Rough figures, taken from calculations and perturbed at random

| Crystal | Symmetry | Case | Method | Remark | Result |
|---|---|---|---|---|---|
| 2H-tungsten diselenide | - | Ta-N pair (Ta_W–N_Se) | approximate hybrid DFT (HSE06) | - | E_b (positive if bound) for (N_Se-Ta_W)′′ from N_Se′ + Ta_W′ -0.12 eV |
| beta-gallium oxide | - | O-Si pair (O_i–Si_Ga) | approximate hybrid DFT (HSE06) | - | ε(+1/-1) − E_v 2.61 eV |
| 4H-silicon carbide | P63mc | C-Cl pair (C_i–Cl_C) | approximate hybrid DFT (HSE06) | Cl_C–C_i(0) has rearranged away from the named sites; Cl_C–C_i(-1) has rearranged away from the named sites | ε(0/-1) − E_v 2.85 eV |
| low quartz (silica) | - | S-N pair (S_O–N_O) | approximate hybrid DFT (HSE06) | the host may rearrange around N_O–S_O(+3); N_O–S_O(+3) may not be converged; the host may rearrange around N_O–S_O(+2) | ε(+3/+2) − E_v 0.83 eV |